Formula & Method & Interface energy [J/m²] \\
\hline
TiAl2 on Ga2AsP(110) & ML-r²SCAN & 0.90 \\